Estimates for ideal, clean interfaces

Compound & Method & Remark & Interfacial work of separation [J/m²] \\
\hline
cubic Cu$_3$Au(110) grown on B2 ErMg(110) & ML-r2SCAN+rVV10 & - & 3.27 \\
cubic ScPt(111) grown on cubic zinc selenide (110) & ML-r2SCAN+rVV10 & this method failed a lab check: work of separation & 1.4 \\
MAX-phase Ti$_2$GaN(10$\bar{1}$0) grown on cubic barium sulfide (100) & ML-r2SCAN+rVV10 & this method failed a lab check: work of separation & 0.77 \\
hexagonal SrCuAs(10$\bar{1}$2) grown on tetragonal La$_2$Pd$_2$O$_5$(100) & ML-r2SCAN+rVV10 & - & 1.18 \\
Fm-3m VN(100) on P21/c Ca3WO6(001) & ML-r2SCAN+rVV10 & this method failed a lab check: work of separation & 1.4 \\
oP$_{10}$-CrB$_4$(001) grown on tetragonal magnesium fluoride (101) & ML-r2SCAN+rVV10 & this method failed a lab check: work of separation & 1.02 \\
B2 PrMg(110) grown on cubic cadmium fluoride (111) & ML-r2SCAN+rVV10 & this method failed a lab check: work of separation & 2.31 \\
cubic titanium carbide (100) grown on hexagonal ZrNi$_3$(10$\bar{1}$1) & ML-r2SCAN+rVV10 & - & 3.84 \\
CrB-type tantalum monoboride (001) grown on orthorhombic platinum digermanide (010) & ML-r2SCAN+rVV10 & - & 3.15 \\
Fm-3m Co2MnSi(111) on P-3m1 MgAl2C2(0001) & ML-r2SCAN+rVV10 & this method failed a lab check: work of separation & 2.68 \\
P4/mmm TiAlN2(001) [rock salt (100)] on Fddd TiSi2(001) & ML-r2SCAN+rVV10 & - & 2.69 \\
orthorhombic CaAg(001) grown on delafossite PtCoO$_2$(0001) & ML-r2SCAN+rVV10 & - & 3.87 \\
tetragonal Hf$_3$Si$_2$(111) grown on tetragonal ditantalum silicide (211) & ML-r2SCAN+rVV10 & - & 4.01 \\
Fm-3m NiSi2(110) on Pm-3m HfIr3(110) & ML-r2SCAN+rVV10 & - & 5.03 \\
cubic FeNi$_3$(111) grown on L12 CuAu$_3$(111) & ML-r2SCAN+rVV10 & - & 3.21 \\
trigonal tantalum hemicarbide (01$\bar{1}$1) grown on tetragonal InGaAs$_2$(001) [zincblende (100)] & ML-r2SCAN+rVV10 & this method failed a lab check: work of separation & 1.93 \\